2L-GeP2S6
functional: ML-r2SCAN+rVV10
remark: this method failed a lab check
work of separation: 0.259 J/m²

bilayer MnAs2Se4
functional: ML-r2SCAN+rVV10
remark: this method failed a lab check
work of separation: 0.307 J/m²